Surrogate-model predictions

Calculations on Fm-3m Pt(111) on Fm-3m NaBr(100) with ML-predicted r2SCAN+rVV10 (remark: this method failed a lab check: work of separation) yield an interfacial work of separation of 0.65 J m-2. Calculations on AgGaSe2(101) (I-42d) with a Cu2CdSiTe4(001) (I-42m) overlayer with ML-predicted r2SCAN+rVV10 yield an interfacial work of separation of 0.44 J m-2. Calculations on the ZrSi2(001)/Rh(001) interface with ML-predicted r2SCAN+rVV10 (remark: this method has passed no lab check, and failed one on pairs that react) yield an interfacial work of separation of 4.83 J m-2. With ML-predicted r2SCAN+rVV10, we obtain for YPt3(100) (Pm-3m) with a Fe2B(101) (I4/mcm) overlayer an interfacial work of separation of 4 J m-2. With ML-predicted r2SCAN+rVV10, we obtain for Ca2SiO4(100) (Pnma) with a K2SnCl6(110) (Fm-3m) overlayer an interfacial work of separation of 0.55 J m-2. Calculations on KPrO2(10-14) (R-3m) with a Gd3NbO7(010) (Cmcm) overlayer with ML-predicted r2SCAN+rVV10 yield an interfacial work of separation of 1 J m-2. With ML-predicted r2SCAN+rVV10, we obtain for NbGa3(101) (I4/mmm) with a SmRh(111) (Pm-3m) overlayer an interfacial work of separation of 3.4 J m-2. With ML-predicted r2SCAN+rVV10, we obtain for Mg2Sn(111) (Fm-3m) with a TaGe2(0001) (P6222) overlayer (remark: this method failed a lab check: work of separation) an interfacial work of separation of 1.7 J m-2. Calculations on CoSn(10-10) (P6/mmm) with a V(100) (Im-3m) overlayer with ML-predicted r2SCAN+rVV10 yield an interfacial work of separation of 3.78 J m-2. With ML-predicted r2SCAN+rVV10, we obtain for CaZnF4(001) (I41/a) with a ZrN(100) (Fm-3m) overlayer (remark: this method failed a lab check: work of separation) an interfacial work of separation of 1.43 J m-2. Calculations on PtAs2(110) (Pa-3) with an Ag3PO4(110) (P-43n) overlayer with ML-predicted r2SCAN+rVV10 yield an interfacial work of separation of 1.45 J m-2. With ML-predicted r2SCAN+rVV10, we obtain for Fd-3m ScNi2(110) on R-3m Sr2NBr(10-14) (remark: this method failed a lab check: work of separation) an interfacial work of separation of 1.58 J m-2. With ML-predicted r2SCAN+rVV10, we obtain for Sr2NBr(0001) (R-3m) with a Nb4O5(201) (P42/nmc) overlayer (remark: this method failed a lab check: work of separation) an interfacial work of separation of 0.45 J m-2. Calculations on CaGeN2(100) (I-42d) with an YZn(100) (Pm-3m) overlayer with ML-predicted r2SCAN+rVV10 (remark: this method failed a lab check: work of separation) yield an interfacial work of separation of 3.45 J m-2. Calculations on YPt2(111) (Fd-3m) with an YbHg(110) (Pm-3m) overlayer with ML-predicted r2SCAN+rVV10 yield an interfacial work of separation of 2.76 J m-2. With ML-predicted r2SCAN+rVV10, we obtain for Nb21S8(100) (I4/m) with a HfB2(11-20) (P6/mmm) overlayer an interfacial work of separation of 4.78 J m-2. With ML-predicted r2SCAN+rVV10, we obtain for InGaAs2(100) (P-4m2) [zincblende (110)] with a GeTe(11-20) (R3m) overlayer an interfacial work of separation of 0.52 J m-2. With ML-predicted r2SCAN+rVV10, we obtain for Imm2 Cu2SnTe3(010) on Fm-3m ScSb(100) an interfacial work of separation of 0.45 J m-2. With ML-predicted r2SCAN+rVV10, we obtain for YCuS2(100) (Pnma) with a WB(001) (I41/amd) overlayer (remark: this method failed a lab check: work of separation) an interfacial work of separation of 1.23 J m-2. With ML-predicted r2SCAN+rVV10, we obtain for CaHBr(001) (P4/nmm) with a RbF(100) (Fm-3m) overlayer an interfacial work of separation of 0.16 J m-2. Calculations on Pm-3m YbHg(110) on I4/mcm Zr2Ni(211) with ML-predicted r2SCAN+rVV10 yield an interfacial work of separation of 2.41 J m-2. Calculations on NdCd(111) (Pm-3m) with a LaCd(111) (Pm-3m) overlayer with ML-predicted r2SCAN+rVV10 yield an interfacial work of separation of 2.46 J m-2. Calculations on AuSn(10-10) (P63/mmc) with a Ni(111) (Fm-3m) overlayer with ML-predicted r2SCAN+rVV10 yield an interfacial work of separation of 2.42 J m-2. With ML-predicted r2SCAN+rVV10, we obtain for NdB6(111) (Pm-3m) with a Li(110) (Im-3m) overlayer an interfacial work of separation of 1.48 J m-2.